Approximate values from a learned model for materials that may not exist.

AlZnCu (F-43m, No. 216)
functional: ML-DFT (r2SCAN)
states at Fermi level with spin-orbit coupling: 0.32 per eV per atom

Sc11Sn10 (I4/mmm)
functional: ML-DFT (r2SCAN)
estimated band gap with spin-orbit coupling: 0.0 eV